{"compound": "NiTa2", "space_group": "Cmce", "method": "ML-r2SCAN", "reflectance (dip in reflectance) [%]": 50.4}